ML-r2SCAN+rVV10 gives PbSb₂O₆(112̄0) covered by PbF₂(111) (remark: this method failed a lab check) a W_sep of 1.0 J/m^2.
ML-r2SCAN+rVV10 gives Ba₂OTe(001) covered by Nb₂GaC(0001) (remark: this method failed a lab check) a W_sep of 1.1 J/m^2.
ML-r2SCAN+rVV10 gives Cu₂O(111) covered by BiOI(001) (remark: this method failed a lab check) a W_sep of 0.5 J/m^2.
ML-r2SCAN+rVV10 gives BaMoO₄(001) covered by Li(100) (remark: this method failed a lab check) a W_sep of 0.9 J/m^2.
ML-r2SCAN+rVV10 gives I4/mmm Gd2BiO2(103) on Cmcm BaPdS2(110) (remark: this method failed a lab check) a W_sep of 0.8 J/m^2.
ML-r2SCAN+rVV10 gives MoO₃(100) covered by Ba₃MgNb₂O₉(0001) (remark: this method failed a lab check) a W_sep of 0.6 J/m^2.
ML-r2SCAN+rVV10 predicts that Pt₂Si(100) covered by GeAsSe(001) (remark: this method failed a lab check) has a W_sep of 0.9 J/m^2.
ML-r2SCAN+rVV10 predicts that Ca₂Ta₂O₇(100) covered by AlB2-type YSi₂(101̄1), fit 2 (remark: this method failed a lab check) has a W_sep of 1.1 J/m^2.
ML-r2SCAN+rVV10 predicts that CaSb₂O₆(112̄0) covered by hexagonal NbN(101̄2) (remark: this method failed a lab check) has a W_sep of 4.4 J/m^2.
ML-r2SCAN+rVV10 gives Bi₂Te₃(0001) covered by SrS(100) (remark: this method failed a lab check) a W_sep of 0.3 J/m^2.
ML-r2SCAN+rVV10 gives TlBiS₂(101̄4) covered by Ni₃Si(100), fit 2 (remark: this method failed a lab check) a W_sep of 2.4 J/m^2.
ML-r2SCAN+rVV10 gives CaS(100) covered by monoclinic MoO₂(010), fit 2 (remark: this method failed a lab check) a W_sep of 0.5 J/m^2.
ML-r2SCAN+rVV10 gives Pn-3m Cu2O(110) on P-3m1 Ho2O2Se(0001) (remark: this method failed a lab check) a W_sep of 1.4 J/m^2.
ML-r2SCAN+rVV10 gives Ia-3 Y2O3(110) on P42/mnm TiO2(100) (remark: this method failed a lab check) a W_sep of 1.2 J/m^2.
ML-r2SCAN+rVV10 predicts that 1T'-MoTe₂(001) covered by TaAs(001) (remark: this method failed a lab check) has a W_sep of 2.1 J/m^2.
ML-r2SCAN+rVV10 gives Sr₂NBr(101̄4) covered by KTaO₃(110) (remark: this method failed a lab check) a W_sep of 0.6 J/m^2.